| compound | symmetry | case | method | remark | result |
|---|---|---|---|---|---|
| Nb₃Ni₈Rh₁₆Sc₆ | P1 | - | ML-r²SCAN | - | estimated energy gap 0.00 eV |
| Br₄InNa | P2₁2₁2₁ | - | ML-r²SCAN and r²SCAN+rVV10 | - | total (electronic + ionic) dielectric constant 6.52 |
| GdO₄Pa | I4₁/amd | - | ML-r²SCAN | - | high-frequency dielectric constant 5.15 |
| GaP0.625Sb0.375/GaAs on Ge(001) | - | - | ML-HSE06 with spin–orbit coupling | this method failed a lab check | ΔEc (GaAs relative to GaP₀.₆₂₅Sb₀.₃₇₅) -0.35 eV |
| RbLuO₂(0001) (R3̄m) grown on HfO₂(110) (Fm3̄m) | - | - | ML-r²SCAN+rVV10 | this method failed a lab check | interfacial work of separation 0.28 J/m2 |
| CoSi₂V₅ | P4̄m2 | (113) slab | ML-r²SCAN | - | surface energy per unit area 2.69 J/m2 |
| A15 Ta | - | isolated Ti solute atom | ML-r²SCAN | - | enthalpy of dissolution of the solute from its elemental form 0.12 eV |
| amorphous 74.1SiO₂–24.4MgO–1.5Al₂O₃ (mol%) | - | - | ML-r²SCAN | a learned potential made the glass | ΔEf -2.92 eV per atom |
| interface of MgSe₀.₅Te₀.₅ with GaAs₀.₀₆₂₅Sb₀.₉₃₇₅ on a (001) In₀.₄₃₇₅Ga₀.₅₆₂₅Sb substrate | - | - | ML-HSE06 with spin–orbit coupling | this method failed a lab check | ΔEc (GaAs₀.₀₆₂₅Sb₀.₉₃₇₅ relative to MgSe₀.₅Te₀.₅) -0.83 eV |
| Lu5Pd2Sb | I4/mcm | - | ML-r²SCAN | - | bulk modulus B 76 GPa |
| Mn2PdO6 | C2/m | - | ML-HSE | - | high-frequency dielectric constant 7.06 |
| Co₂Eu₃Ga₃Mn₈ | P4̄2c | (100) slab | ML-r²SCAN | - | surface energy per unit area 1.28 J/m2 |